Estimates, from a fitted model

# ML-estimated bulk modulus [GPa]; ML-estimated polycrystalline shear modulus [GPa]
Ga2S1.9Te0.1Se is 39.5 22.1
AuMo is 218 86
NaGaC2N4 is 40.3 18.6
Cs2AlSb2 is 15.9 7.1
K2CaSe2O8 is 37.1 20.0
Lu3Nb2PbB36C is 196 143
BIO is 12.9 9.0
CaHF3 (Pm-3m) is 48.0 22.7
CFeS3 is 40.4 21.4
H6FeCS6 is 18.4 9.3
TbGaO3 is 188 92
SmVS4 is 57 22.4
Sr0.2Ca0.8NiO2 is 119 65
NaCr5Se8 is 64 28.7
LiNi2Ag3O6 is 102 29.2
Ba7FeBr2F15 is 49.4 22.0